Estimated by a model fitted to DFT

monoclinic NbSe₃ (101̄) grown on cubic LaH₂ (111) by ML-r2SCAN+rVV10 => interface separation energy 1.56 J m⁻²
tetragonal MgF₂ (110) grown on tetragonal AgInS₂ (101) by ML-r2SCAN+rVV10 => interface separation energy 0.64 J m⁻²
Fm-3m PtIn2(111) on P63/mmc Ti2AlN(0001) by ML-r2SCAN+rVV10 => interface separation energy 3.13 J m⁻²
Rh (111)/TaC (110) (rock salt structure) by ML-r2SCAN+rVV10 (remark: this method has passed no lab check, and failed one on pairs that react) => work of interfacial separation per unit area 5.27 J m⁻²